Rough figures, taken from calculations and perturbed at random

formula, case, method, remark, barrier to migration along the (0 0 1) plane [eV]
hexagonal lanthanum oxide, "germanium hopping between interstitial positions, neutral", approximate r2SCAN, "The lowest form's or the saddle's largest moves, in the smaller cell and then in HSE06, add up to over 0.8 Å, so HSE06's value is less sure", 0.84